# Predictions of a model fitted to DFT for materials that may not exist

At the ML-r²SCAN+rVV10 level, monoclinic AgSiSr₂Te₄ in P2/m shows a bulk elastic modulus of 41.2 GPa.
According to ML-r²SCAN+rVV10, amorphous Ta49Si24Al16Zr11 oxide (remark: a learned potential made the glass) has an elastic modulus of 86 GPa.
According to ML-HSE06, interstitial N in Sr2CaSbN in P4/mmm (remark: further charges may be stable) has a (+/0) donor level above the valence band of 0.47 eV.
At the ML-r²SCAN with HSE06 band edges level, the point defect Va_Se in tetragonal Cu₂MgSnSe₄ in I4̄ (in the growth regime where the defect forms most readily) (remark: further charges may be stable) shows an energy of defect formation with the Fermi level at the gap centre of 1.37 eV.
According to ML-r2SCAN, AlSc/a-HfO₂ (remark: a learned potential made the glass) has an unrelaxed W_sep of 3.25 J m⁻².
According to ML-r²SCAN with HSE06 band edges, the Si(111)/Mn₅Si₃ interface (remark: this method failed a lab check) has a barrier height ΦBn of 0.43 eV.
At the ML-r2SCAN level, the (010) facet of orthorhombic LaRu₂Ga₅ in Immm shows a WF of 4.05 eV.
At the ML-r²SCAN+rVV10 level, Fr2Be2HgTe4 in Imm2 shows a G of 12.3 GPa.
At the ML-r²SCAN+rVV10 level, monolayer InSe on a HfTe₂ electrode shows an unrelaxed work of adhesion of 0.26 J m⁻².
According to ML-r2SCAN, Sc4SnS8 in F-43m has a bulk elastic modulus of 56 GPa.
According to ML-r²SCAN+rVV10 with HSE06 band edges, KDyS₂(0001) grown on Th₃N₄(0001) (remark: 4f levels left out) has a valence-band edge of KDyS₂ above that of Th₃N₄ of 1.54 eV.
According to ML-r2SCAN, the (001) surface of LiNb3O8 in Pmmn has an ionization potential of 8.21 eV.
According to an ML model of a learned potential, a-Al₀.₅₈Hf₀.₃₆Ti₀.₀₆O₁.₁₂N₀.₃₉₃ has a ρ of 4.67 g/cm^3.
At the ML-r2SCAN level, crystalline Mo₃Mg/a-ZrO₂, with 4.5 interfacial O atoms per nm² (remark: a learned potential made the glass) shows an unrelaxed W_sep of 3.21 J m⁻².
At the ML-r²SCAN with HSE06 band edges level, the ZnO(0001)/WB interface (remark: this method failed a lab check) shows a barrier height ΦBn of -0.25 eV.
According to ML-HSE06, the (211̄) facet of monoclinic CsLuP₂Se₇ in C2 (from the bulk band edges) has an ionization potential of 5.99 eV.
According to ML-r2SCAN, the (101) surface of GaAl2BS6 in Pnma has a surface energy σ of 0.42 J m⁻².
According to ML-r²SCAN+rVV10, Nd₂O₂Te(103) grown on orthorhombic BaTiO₃(010) (remark: this method failed a lab check) has a work of interfacial separation of 1.31 J m⁻².
At the ML-r2SCAN level, the point defect Va_Pd⁰ in cubic Pd₂Ge in Fm3̄m (Pd-rich regime) shows an energy of formation of 1.26 eV.
At the ML-r2SCAN level, a single antimony impurity atom in fcc Zn shows a solution enthalpy referenced to the pure solute element of 1.02 eV.
At the ML-r²SCAN+rVV10 level, amorphous Sb44Ge42La14 oxide (remark: a learned potential made the glass) shows a per-atom formation energy of -1.86 eV atom⁻¹.
At the ML-r2SCAN level, rhombohedral Mn₂InCr₃Se₈ in R3̄m (remark: without LO-TO splitting) shows a top zone-centre optical mode of 274 1/cm.
According to ML-r²SCAN+rVV10, a-Al₀.₇₃Zr₀.₁₄Hf₀.₁₃O₀.₈₆₉N₀.₅₁₁ (remark: a learned potential made the glass) has an elastic modulus of 172 GPa.
At the ML-r²SCAN+rVV10 level, tetragonal FeCuAsI in P4/nmm shows an estimated band gap Eg of 0.00 eV.